# Surrogate-model predictions for known or invented materials (not simulated directly)

[ML-HSE06 on a learned potential's paths] SiBr3F (#62), Si_i migration, ion charge: 1, path: the easiest: migration barrier = 0.69 eV
[ML-r2SCAN meta-GGA] Pd2RhSi6 (#44): shear modulus = 37.1 GPa